Fe₃₇Zr₃₃B₃₀ metallic glass was studied in ML-r2SCAN meta-GGA (remark: a learned potential made the glass; the modulus is about 15% above a fully relaxed glass's), where its elastic modulus (E) equals 142 GPa. LaZn4BPd10 (Amm2) was studied in ML-r2SCAN meta-GGA, where its estimated bandgap equals 0.00 eV.